At the ML-r2SCAN+D3 level, amorphous Sb11Ge7S82 (remark: a learned potential made the glass) shows a formation energy E_f of 0.0 eV per atom. At the ML-r2SCAN+rVV10 with HSE06 band edges level, Zn(0001)/MgO(001) shows an n-type SBH of 3.6 eV.